Output of a DFT surrogate for known or invented materials (not simulated directly)

Crystal; Symmetry; Method; Remark; Result
cubic TaRu2Zn; Fm-3m, #225; ML-r2SCAN; -; plasma frequency 4.76 eV
amorphous scandium aluminum oxynitride (Sc0.64Al0.36O0.93N0.38); -; ML-r2SCAN with HSE06's shift; "a learned potential made the glass; this method failed a lab check"; predicted E_g (Tauc) 4.02 eV
hexagonal CdS(10-10)/RbHoSe2(0001) heterostructure; -; ML-r2SCAN+rVV10 with HSE06 band edges; 4f levels left out; valence band offset ΔE_v (positive if lower in RbHoSe2) -2.44 eV
single-layer ZrS2 contacted by Mg(0001); -; ML-r2SCAN+rVV10 with HSE06 band edges; this method failed a lab check; n-SBH 0.34 eV
amorphous aluminum titanium oxynitride (Al0.7Ti0.3O1.326N0.216); -; ML-r2SCAN+rVV10; a learned potential made the glass; density ρ 3.45 g/cm3
Sn18H18BaN4O6; P-1; ML-r2SCAN+rVV10; -; bulk modulus 18.0 GPa
tetragonal Cs3Ni2F7; I4/mmm, #139; ML-HSE06; -; predicted energy band gap 6.18 eV
Cs3PaTe4; Cmmm; ML-HSE06; -; predicted energy band gap 1.41 eV
Al3Sc(111) bonded to rock salt-type BaO(110); -; ML-r2SCAN+rVV10 with HSE06 band edges; -; n-SBH 0.09 eV
orthorhombic PbGa2O5(021) surface; Cmcm, #63; ML-r2SCAN; -; VBM depth below vacuum 7.02 eV
tetragonal Sc4Te2AsSe; I4/mmm, #139; ML-r2SCAN+rVV10; -; predicted energy band gap 0.00 eV
CoSn2–AlAs(001) interface; -; ML-r2SCAN; -; areal energy density of the interface 0.77 J/m²